Surrogate-model predictions for materials that may not exist

Calculations on ZrVSi on AlGaN2(000-1) with ML-r2SCAN with HSE06 band edges (remark: this method failed a lab check) yield an n-SBH of 1.94 eV.